Output of a DFT surrogate for materials that may not exist (not simulated directly).

## Pb(001)/TiO2(110) (rutile structure) interface
ML-r²SCAN+rVV10 with HSE06 band edges results
n-SBH: 0.52 eV

## Ir(111) on In2O3(11−20) (corundum structure)
ML-r²SCAN+rVV10 with HSE06 band edges results
n-SBH: -0.07 eV

## La(111)/Pb-terminated PbTiO3(100) (tetragonal perovskite type) interface
ML-r²SCAN+rVV10 with HSE06 band edges results
n-SBH: 0.57 eV

## CoAl(110)/PbF2(111) (fluorite type) interface
ML-r²SCAN+rVV10 with HSE06 band edges results
n-SBH: 2.24 eV

## Ir(001) on SnO2-ended BaSnO3(001) (cubic perovskite structure)
ML-r²SCAN+rVV10 with HSE06 band edges results
n-SBH: 0.39 eV

## Rh(111)/Y2O3(110) (bixbyite type) interface
ML-r²SCAN+rVV10 with HSE06 band edges results
n-SBH: 2.73 eV

## Tl(0001) on HfO2(111) (baddeleyite structure)
ML-r²SCAN+rVV10 with HSE06 band edges results
n-SBH: 1.31 eV

## CuPd(110) on BaWO4(001) (scheelite structure)
ML-r²SCAN+rVV10 with HSE06 band edges results
n-SBH: 2.40 eV

## Co(0001)/BaF2(111) (fluorite type) interface
ML-r²SCAN+rVV10 with HSE06 band edges results
n-SBH: 3.29 eV

## Pd(001)/Sn-terminated SrSnO3(010) (orthorhombic perovskite type) interface
ML-r²SCAN+rVV10 with HSE06 band edges results
n-SBH: 1.50 eV

## Zn(0001)/In2O3(01−12) (corundum structure) interface
ML-r²SCAN+rVV10 with HSE06 band edges results
n-SBH: -0.23 eV

## Bi(0001)/BN(0001) (layered boron nitride structure) interface
ML-r²SCAN+rVV10 with HSE06 band edges results
n-SBH: 2.93 eV

## Pb(001)/CaTiO3(001) (orthorhombic perovskite type) interface
ML-r²SCAN+rVV10 with HSE06 band edges results
n-SBH: 0.31 eV

## Pt(111) on Ta3N5(011) (pseudobrookite structure)
ML-r²SCAN+rVV10 with HSE06 band edges results
n-SBH: 0.57 eV

## CuAu(101)/CuAlO2(01−12) (delafossite type) interface
ML-r²SCAN+rVV10 with HSE06 band edges results
n-SBH: 1.82 eV

## TiN(001)/Y2SiO5(001) (X2 oxyorthosilicate type) interface
ML-r²SCAN+rVV10 with HSE06 band edges results
n-SBH: 2.25 eV

## Ga(010)/Sr-terminated SrZrO3(101) (orthorhombic perovskite type) interface
ML-r²SCAN+rVV10 with HSE06 band edges results
n-SBH: 1.42 eV

## Al3Sc(111) on TiO2(001) (anatase structure)
ML-r²SCAN+rVV10 with HSE06 band edges results
n-SBH: -0.01 eV

## Au(111)/LaInO3(010) (orthorhombic perovskite type) interface
ML-r²SCAN+rVV10 with HSE06 band edges results
n-SBH: 2.62 eV

## Cu3Au(111)/ZnF2(110) (rutile type) interface
ML-r²SCAN+rVV10 with HSE06 band edges results
n-SBH: 1.45 eV

## Pd(111)/ScN(001) (rock salt type) interface
ML-r²SCAN+rVV10 with HSE06 band edges results
n-SBH: 0.20 eV

## Ba(110)/LiNbO3(11−20) (lithium niobate type) interface
ML-r²SCAN+rVV10 with HSE06 band edges results
n-SBH: 0.42 eV

## Ga(010)/LaAlO3(10−14) (rhombohedral perovskite type) interface
ML-r²SCAN+rVV10 with HSE06 band edges results
n-SBH: 1.44 eV

## Pt(111)/LaAlO3(11−20) (rhombohedral perovskite type) interface
ML-r²SCAN+rVV10 with HSE06 band edges results
n-SBH: 2.35 eV